These calculated values have been blurred a little, so none is exact.

Estimated interfacial segregation energy relative to bulk Si<sub>0.75</sub>Ge<sub>0.25</sub> for tellurium occupying Ge or Si lattice sites at the interface of Si<sub>0.75</sub>Ge<sub>0.25</sub> on (110)-oriented silicon (incorporated dose: 1.19x10^14 at/cm2) (remark: the alloy is an ordered stand-in) (approximate r2SCAN meta-GGA): about 0.06 eV.
In the approximate r²SCAN (Ansatz, unrelaxed) description of C substituting for Si on the film side of the interface between Si and amorphous Ti<sub>0.50</sub>Si<sub>0.50</sub> (sample 3, site 2, coordinated by 4 Ti and 4 Si), the segregation energy with respect to a bulk site is about -0.04 eV.
When a Zn vacancy defect complexed with a Mg-on-Zn substitution (Vac<sub>Zn</sub>–Mg<sub>Zn</sub>) in IGZO (P2/m, ordered alloy) (remark: the host may rearrange around Mg_Zn–v_Zn(0); the host may rearrange around v_Zn(0)) is treated with approximate HSE06 hybrid DFT, the complex binding energy (isolated defects minus complex) for neutral pair from neutral constituents is about -0.03 eV.
Approximate r²SCAN with HSE06 band edges puts the barrier height Φ<sub>Bn</sub> for the VSi<sub>2</sub>/BeTe(001) contact (remark: this method failed a lab check: a barrier's change between two contacts on one III–V crystal; this method failed a lab check: a barrier's change between two nitrides or other such compounds on Si or Ge) at about 1.49 eV.
Applied to an interstitial F atom complexed with a Ca-on-Ga substitution (F<sub>i</sub>–Ca<sub>Ga</sub>) in gallium nitride (remark: Ca_Ga–F_i(0) can rearrange into a lower defect; Ca_Ga–F_i can rearrange into a lower defect), approximate HSE06 hybrid DFT gives the (-1/0) CTL above the VBM as about 0.97 eV.
Note that the approximate r²SCAN with HSE06 band edges barrier height Φ<sub>Bp</sub> for a MgPt/a-SiO<sub>2</sub> gate stack (remark: a learned potential made the glass; doubtful) is 6.39 eV.
The entry for an Au<sub>3</sub>Ga/a-SiO<sub>2</sub> gate stack (remark: a learned potential made the glass) records the approximate r2SCAN meta-GGA work of adhesion W<sub>ad</sub> for rigid separation as about 0.8 J m⁻².
Question: For an O-on-P substitution complexed with a Cd-on-Ga substitution (O<sub>P</sub>–Cd<sub>Ga</sub>) in gallium phosphide, what is the metastable (-1/0) CTL above the VBM in approximate HSE06 hybrid DFT? Answer: about 1.8 eV.
The entry for Pm-3m ThTe(111) on a P-6m2 InSe(0001) substrate (remark: this method failed a lab check: work of separation) records the approximate r²SCAN+rVV10 work of separation as about 2.2 J m⁻².
